According to ML-r²SCAN, AgAl(SeO4)2 (space group C2/m) has a universal elastic anisotropy index of 1.9.

At the ML-r²SCAN level, MnRaO<sub>3</sub> (space group P6<sub>3</sub>cm) shows a Young's modulus E of 91 GPa.